Output of a DFT surrogate for materials that may not exist (not simulated directly)

At the ML-r2SCAN+rVV10 level, Rh5Ir5La20Se4S6 (No. 51) shows a bulk modulus B of 77 GPa.